Estimated by a model fitted to DFT

When a defect pair of F in an interstitial position and vanadium in an interstitial position in cubic C (Fd-3m) is calculated with ML-HSE06 (remark: shallow levels aren't counted), the donor level (+/0) above E$_{v}$ is 2.97 eV.
When a F–Si defect pair (F$_\text{Se}$–Si$_\text{Zn}$) in zinc blende ZnSe is calculated with ML-predicted HSE06, the E$_{b}$ (E$_{F}$ at midgap, isolated defects minus complex) is -0.25 eV.
We ran surrogate HSE06 on a B–Ca defect pair (B$_\text{Si}$–Ca$_\text{Si}$) in sinoite (Si$_{2}$N$_{2}$O) (remark: shallow levels aren't counted) and found that its donor ionization energy (+/0) is 5.96 eV.
When a vacancy–vacancy defect pair (V$_\text{Hf}$–V$_\text{Hf}$) in orthorhombic HfO$_{2}$ (Pca2$_{1}$) is calculated with ML-predicted HSE06 (remark: shallow levels aren't counted), the transition level (2−/4−) above E$_{v}$ is 2.13 eV.
We ran estimated HSE06 on a Ge–Mo defect pair (Ge$_\text{Al}$–Mo$_\text{Al}$) in wurtzite AlN (remark: shallow levels aren't counted) and found that its acceptor ionization energy (0/−) is 4.59 eV.
We ran surrogate HSE06 on a vacancy of N next to interstitial F in wurtzite GaN (P63mc) (remark: shallow levels aren't counted) and found that its transition level (2+/0) above E$_{v}$ is 1.19 eV.
We ran estimated HSE06 on W on Al's site next to interstitial Cu in zinc-blende AlAs (F-43m) and found that its E$_{b}$ ((W$_\text{Al}$-Cu$_\text{i}$)′ from W$_\text{Al}^{×}$ + Cu$_\text{i}$′, isolated defects minus complex) is 0.84 eV.
We ran ML-predicted r2SCAN on diffusion of interstitial Ta in orthorhombic YF$_{3}$ (Pnma) (orthorhombic, 5+ charge state) and found that its migration barrier is 2.51 eV.
We ran ML-predicted HSE06 on a F–O defect pair (F$_\text{O}$–O$_\text{i}$) in α-quartz SiO$_{2}$ (P3$_{2}$21) and found that its E$_{b}$ (E$_{F}$ at midgap, isolated defects minus complex) is 4.59 eV.
We ran surrogate HSE06 on an In–H defect pair (In$_\text{Cu}$–H$_\text{i}$) in cuprite (Cu$_{2}$O) and found that its E$_{b}$ ((In$_\text{Cu}$-H$_\text{i}$)$^{•}$ from In$_\text{Cu}^{•}$ + H$_\text{i}^{×}$, isolated defects minus complex) is 0.13 eV.
We ran ML-predicted HSE06 on Si on O's site next to interstitial C in β-Ga2O3 (C2/m) and found that its E$_{b}$ ((Si$_\text{O}$-C$_\text{i}$)′ from Si$_\text{O}$′ + C$_\text{i}^{×}$, isolated defects minus complex) is 1.6 eV.
When a Na–Ta defect pair (Na$_\text{Hf}$–Ta$_\text{Hf}$) in tetragonal HfSiO$_{4}$ (I4$_{1}$/amd) is calculated with ML-HSE06, the E$_{b}$ (neutral pair from neutral constituents, isolated defects minus complex) is 4.63 eV.
We ran ML-predicted HSE06 on a Mn–W defect pair (Mn$_\text{Mo}$–W$_\text{Mo}$) in 2H-MoS$_{2}$ and found that its E$_{b}$ ((Mn$_\text{Mo}$-W$_\text{Mo}$)$^{×}$ from Mn$_\text{Mo}^{×}$ + W$_\text{Mo}^{×}$, isolated defects minus complex) is -0.12 eV.
When a Sr–vacancy defect pair (Sr$_\text{Sc}$–V$_\text{Sc}$) in cubic Sc$_{2}$O$_{3}$ is calculated with surrogate HSE06, the E$_{b}$ (E$_{F}$ at the CBM, isolated defects minus complex) is -0.43 eV.
We ran estimated HSE06 on a Ca–Se defect pair (Ca$_\text{Zr}$–Se$_\text{O}$) in monoclinic ZrO$_{2}$ (remark: shallow levels aren't counted) and found that its transition level (4+/2+) above E$_{v}$ is 0.67 eV.
We ran surrogate HSE06 on a F–O defect pair (F$_\text{Ge}$–O$_\text{i}$) in zinc blende Si$_{0.5}$Ge$_{0.5}$ (modeled as an ordered alloy) and found that its E$_{b}$ ((F$_\text{Ge}$-O$_\text{i}$)′ from F$_\text{Ge}$′ + O$_\text{i}^{×}$, isolated defects minus complex) is 1.45 eV.